Surrogate-model predictions

At the surrogate HSE06 level, the Zn_Si-Zr_Si complex in α-quartz SiO2 shows a binding energy for E_F pinned at the conduction band's bottom of -0.24 eV.